Surrogate-model predictions

The B_Hf-N_O pair in monoclinic HfO2 (space group P21/c) was studied in estimated HSE06 (remark: shallow levels aren't counted), where its (-2/-3) level measured from the valence band maximum equals 5.59 eV.
The 1NN complex of Sc occupying one Zr site with an interstitial Ni atom in monoclinic ZrO2 was studied in ML-HSE06 (remark: shallow levels aren't counted), where its +2/+1 charge-state transition energy above the VBM equals 1.18 eV.
The first-neighbour pair formed by a single F interstitial and Mg on the Zn sublattice in B4 ZnO was studied in estimated HSE06 (remark: shallow levels aren't counted), where its +1/0 thermodynamic level (from VBM) equals 0.2 eV.
Within surrogate HSE06, one S atom in place of a host C atom paired with the Se-on-C substitution at nearest-neighbour distance in C (space group Fd-3m) (remark: shallow levels aren't counted) is found to have a transition level for +2/+1 relative to the VBM of 2.34 eV.
Hf on Ga's site next to Li on Ga's site in InGaZnO4 (space group P2/m) (an ordered alloy) was studied in ML-predicted HSE06 (remark: shallow levels aren't counted), where its location of ε(0/-1) above the valence band edge equals 0.75 eV.
The Nb_Ti-Cu_i pair in rutile TiO2 (space group P42/mnm) was studied in ML-predicted HSE06 (remark: shallow levels aren't counted), where its energy of the +2/+1 transition above the valence band top equals 3.12 eV.
Within ML-estimated HSE06, Al on Mg's site next to Ti on Mg's site in MgO (space group Fm-3m) (remark: shallow levels aren't counted) is found to have a +3/+2 thermodynamic level (from VBM) of 2.74 eV.
One Sc atom in place of a host Si atom paired with Ag occupying one C site at nearest-neighbour distance in 4H-SiC was studied in surrogate HSE06 (remark: shallow levels aren't counted), where its energy of the +3/+2 transition above the valence band top equals 0.11 eV.
The Ge_Ga-Li_i complex in hexagonal GaN was studied in ML-HSE06 (remark: shallow levels aren't counted), where its E(+2/0) − E_VBM equals 3.19 eV.
As on O's site next to P on O's site in α-quartz SiO2 was studied in estimated HSE06 (remark: shallow levels aren't counted), where its +1/0 thermodynamic level (from VBM) equals 3.11 eV.
Within ML-estimated HSE06, S at a site normally held by N adjacent to Mn substituting for Al in wurtzite AlN (space group P63mc) (remark: shallow levels aren't counted) is found to have a +2/+1 charge-state transition energy above the VBM of 0.62 eV.
A Cu_Ge substitution paired with substitutional zirconium on the germanium sublattice in rutile GeO2 was studied in ML-predicted HSE06 (remark: shallow levels aren't counted), where its transition level above valence band (0/-1) equals 0.8 eV.
Within ML-predicted HSE06, an extra W atom between lattice sites in the first coordination shell of the La_W substitutional defect in 2H-WS2 (space group P63/mmc) (remark: shallow levels aren't counted) is found to have an energy of the +1/0 transition above the valence band top of 0.36 eV.
A nearest-neighbor pair of a V_Zr vacancy and copper at a zirconium site in Hf0.5Zr0.5O2 in hafnia's polar orthorhombic form, with Hf and Zr in alternate (001) planes was studied in ML-HSE06 (remark: shallow levels aren't counted), where its location of ε(0/-1) above the valence band edge equals 0.94 eV.
Within surrogate HSE06, the Li_Al-Li_i pair in α-Al2O3 (remark: shallow levels aren't counted) is found to have a E(0/-1) − E_VBM of 1.04 eV.
A Mo_Ga substitution beside an iron atom occupying a gallium site in β-Ga2O3 was studied in ML-predicted HSE06 (remark: shallow levels aren't counted), where its ε(+2/+1) above the valence band maximum equals 2.14 eV.